Machine-learning estimates, not calculations

Interstitial Co next to interstitial vanadium (V, which isn't a vacancy) in HfO2 [Pca21] was studied in surrogate hybrid DFT (HSE06) (remark: shallow levels aren't counted), where its transition level ε(4+/3+) measured down from the CBM equals 3.57 eV.
Within surrogate HSE06, an extra, interstitial sodium atom beside magnesium at a silicon site in 4H-SiC is found to have an energy released by the reaction Mg_Si(-2) + Na_i(+1) → Mg_Si–Na_i(-1) of 1.38 eV.
The first-neighbour pair formed by O on the Al sublattice and C occupying one Al site in corundum (Al2O3) was studied in surrogate HSE06, where its energy gain upon C_Al(0) + O_Al(-2) → C_Al–O_Al(-2) equals 3.79 eV.